Estimates for ideal, clean interfaces

## tetragonal FeF2 (001)/cubic BP (100)
surrogate r²SCAN+rVV10 results
W_sep: 2.76 J m-2

## β-Co (111)/fluorite-type PtIn2 (110)
surrogate r²SCAN+rVV10 results
W_sep: 2.7 J m-2

## cubic TbHg (111)/rhombohedral SmSI (0001)
surrogate r²SCAN+rVV10 results
remark: this method failed a lab check: work of separation
W_sep: 0.98 J m-2

## hexagonal NbB2 (11-20)/FeSi-type PdGa (100)
surrogate r²SCAN+rVV10 results
W_sep: 2.7 J m-2

## orthorhombic Ni3B (010)/rhombohedral Zr3O (0001)
surrogate r²SCAN+rVV10 results
W_sep: 5.24 J m-2

## P63/mmc WB2(10-12) on Fm-3m VN(100)
surrogate r²SCAN+rVV10 results
W_sep: 2.84 J m-2

## orthorhombic ZnSiN2 (010)/tetragonal AgYTe2 (001)
surrogate r²SCAN+rVV10 results
W_sep: 1 J m-2

## hexagonal LiPd (10-10)/trigonal Co2AlSi2 (0001)
surrogate r²SCAN+rVV10 results
W_sep: 3.35 J m-2

## CrSi2-type TaGe2 (10-10)/CrB-type NiB (010)
surrogate r²SCAN+rVV10 results
W_sep: 2.62 J m-2

## Pnnm Zr2Se(100) on Cmcm HfGe2(010)
surrogate r²SCAN+rVV10 results
W_sep: 2.4 J m-2

## hexagonal SrAg5 (0001)/α-Ti3AlC2 (0001)
surrogate r²SCAN+rVV10 results
W_sep: 3.13 J m-2

## β-Co (110)/orthorhombic Sr2SnS4 (100)
surrogate r²SCAN+rVV10 results
remark: this method failed a lab check: work of separation
W_sep: 1.46 J m-2

## tetragonal TiAl3 (001)/cubic BeS (110)
surrogate r²SCAN+rVV10 results
remark: this method failed a lab check: work of separation
W_sep: 1.15 J m-2

## Pm-3m TaIr3(100) on P63/mmc PtSn(10-11)
surrogate r²SCAN+rVV10 results
W_sep: 3.93 J m-2

## orthorhombic BeSiN2 (100)/orthorhombic GeS (100)
surrogate r²SCAN+rVV10 results
W_sep: 1.25 J m-2

## hexagonal Ru (10-10)/trigonal Sb2Te (0001)
surrogate r²SCAN+rVV10 results
W_sep: 2.71 J m-2

## cubic TmMg (110)/cubic SrPd2 (110)
surrogate r²SCAN+rVV10 results
W_sep: 2.86 J m-2

## P6322 Ni3N(10-11) on P63/mmc Ti2InN(0001)
surrogate r²SCAN+rVV10 results
W_sep: 4.85 J m-2

## rock-salt NbN (100)/δ-TaNi3 (010)
surrogate r²SCAN+rVV10 results
W_sep: 4.2 J m-2

## orthorhombic PrScO3 (100)/cubic Co3O4 (110)
surrogate r²SCAN+rVV10 results
W_sep: 2.84 J m-2

## cubic ThO2 (110)/mullite-type Bi2Al4O9 (010)
surrogate r²SCAN+rVV10 results
W_sep: 0.9 J m-2

## full-Heusler Co2MnAl (110)/orthorhombic perovskite YScO3 (100)
surrogate r²SCAN+rVV10 results
remark: this method failed a lab check: work of separation
W_sep: 1.85 J m-2

## Zn (0001) on scheelite-type HfGeO4 (112)
surrogate r²SCAN+rVV10 results
remark: this method failed a lab check: a work of adhesion's change between two substrates
W_sep: 1.08 J m-2

## P4/nmm BiOCl(001) on Fd-3m Ge(110)
surrogate r²SCAN+rVV10 results
W_sep: 0.28 J m-2

## orthorhombic Ca3SiO (100)/trigonal CaO2H2 (0001)
surrogate r²SCAN+rVV10 results
W_sep: 0.82 J m-2

## mullite-type Bi2Al4O9 (001)/monoclinic HfSe3 (101)
surrogate r²SCAN+rVV10 results
W_sep: 0.28 J m-2

## CsCl-type YAg (110)/monoclinic TaSe3 (001)
surrogate r²SCAN+rVV10 results
W_sep: 2.13 J m-2

## SiC (110) (F-43m)/cubic InSb (110)
surrogate r²SCAN+rVV10 results
W_sep: 1.2 J m-2

## tetragonal MnPd (110)/trigonal CaMg2N2 (0001)
surrogate r²SCAN+rVV10 results
remark: this method failed a lab check: work of separation
W_sep: 1.53 J m-2

## full-Heusler Co2FeAl (110)/cubic LaRh2 (100)
surrogate r²SCAN+rVV10 results
W_sep: 3.31 J m-2

## B35 CoSn (10-10)/orthorhombic V2B3 (010)
surrogate r²SCAN+rVV10 results
W_sep: 3.78 J m-2

## orthorhombic ZrPtGe (100)/cubic SrN2O6 (100)
surrogate r²SCAN+rVV10 results
remark: this method failed a lab check: work of separation
W_sep: 3.48 J m-2